Estimates for ideal, clean interfaces

According to ML-predicted r²SCAN+rVV10, the cubic LaPt2(110)/tetragonal TaO2(100) interface has a work per unit area to separate the interface into two free surfaces of 1.8 J m⁻².